Q: What does ML-r2SCAN+U give for O8 P2 Tl1 W1 (P2_1/c)?
A: The electron effective mass is 9.5 m_e.

Q: What does ML-r2SCAN give for Se5 Si2 Tl2 (Cmcm)?
A: The electron effective mass is 0.77 m_e.

Q: What does ML-r2SCAN give for Ca1 Mg1 S3 Sr1 (Cmcm)?
A: The electron effective mass is 0.52 m_e.

Task: estimate the ML-r2SCAN result for In4SnO8 (C2/m).
Answer: electron effective mass 0.239 m_e

Task: estimate the ML-r2SCAN result for Cu2 Na11 O29 Sb5 Ta4 (Cmc2_1).
Answer: electron effective mass 0.52 m_e

Q: What does ML-r2SCAN give for Hf1 Hg1 S9 Te1 Ti2 (P2_13)?
A: The electron effective mass is 3.0 m_e.

Task: estimate the ML-r2SCAN result for Mg4SnGe (P4/mmm).
Answer: electron effective mass 0.253 m_e

Q: What does ML-r2SCAN give for F6 K1 Rh1 Tl1 (P312)?
A: The electron effective mass is 18.4 m_e.

Task: estimate the ML-r2SCAN+U result for As1 Ge2 O11 Si2 V1 (P-1).
Answer: electron effective mass 13.2 m_e

Q: What does ML-r2SCAN+rVV10 give for Ca2La3TlBr6Cl8 (C2/m)?
A: The electron effective mass is 11.1 m_e.

Task: estimate the ML-r2SCAN result for Ba2 F7 Sn2 (P-1).
Answer: electron effective mass 1.52 m_e

Task: estimate the ML-r2SCAN+rVV10 result for Mg1 Na2 Se4 Zr1 (P2/m).
Answer: electron effective mass 0.55 m_e

Task: estimate the ML-r2SCAN result for Ac1 Cs1 O3 Pd1 (P2_1/m).
Answer: electron effective mass 0.77 m_e

Task: estimate the ML-r2SCAN, without spin-orbit coupling, over all directions result for ordered In1.5Ga0.5O3 (R3).
Answer: electron effective mass 0.202 m_e

Task: estimate the ML-r2SCAN result for At2 Ca5 K4 N10 U3 (Pna2_1).
Answer: electron effective mass 14.7 m_e

Task: estimate the ML-r2SCAN+rVV10 result for ordered MgTe0.2Se0.8 (I4/m).
Answer: electron effective mass 0.29 m_e

Task: estimate the ML-HSE06 with spin-orbit coupling where it matters, over all directions result for Bi2 S2 Se1 (Pmma) (carriers: electrons).
Answer: electron effective mass 0.269 m_e

Q: What does ML-r2SCAN+rVV10 give for Cl6 Ge1 Pb1 Rb2 (P2_13)?
A: The electron effective mass is 0.84 m_e.

Q: What does ML-r2SCAN+U give for Os2O2F3 (Cc)?
A: The electron effective mass is 2.19 m_e.

Q: What does ML-r2SCAN+U give for CsMoF4 (P21/c)?
A: The electron effective mass is 1.20 m_e.

Q: What does ML-r2SCAN give for Ge1 Mg6 Sn2 (P-3m1)?
A: The electron effective mass is 0.275 m_e.

Q: What does ML-r2SCAN give for O8 P2 Zn3 (P2_1)?
A: The electron effective mass is 0.47 m_e.

Q: What does ML-r2SCAN+rVV10 give for Br7 Cs4 Hg3 I9 Tl12 (C2)?
A: The electron effective mass is 0.72 m_e.

Q: What does ML-r2SCAN+rVV10 give for C15H9Br3V2O4S (P-1)?
A: The electron effective mass is 15.9 m_e.

Task: estimate the ML-r2SCAN result for Au3 Ca2 La1 O18 P4 (R3).
Answer: electron effective mass 4.7 m_e

Task: estimate the ML-r2SCAN+rVV10 result for H12C6Br5N15O4 (Pc).
Answer: electron effective mass 10.6 m_e

Task: estimate the ML-r2SCAN result for Cl2 Cs1 F4 Ta1 (P4_2/mcm).
Answer: electron effective mass 19.9 m_e

Q: What does ML-r2SCAN+rVV10 give for Cs3 Ge2 Pa1 Te6 (C2/m)?
A: The electron effective mass is 18.1 m_e.

Q: What does ML-r2SCAN+U+rVV10 give for Ag2 Mg1 O6 (C2)?
A: The electron effective mass is 2.19 m_e.

Q: What does ML-r2SCAN give for H1 O1 Y1 (P-6m2)?
A: The electron effective mass is 0.63 m_e.

Q: What does ML-r2SCAN+rVV10 give for Cl2 Hg1 I2 Rb2 (P2_1/m)?
A: The electron effective mass is 0.58 m_e.

Task: estimate the ML-r2SCAN+U result for Cr5 Ge1 O18 U2 V1 (P4_2nm).
Answer: electron effective mass 16.7 m_e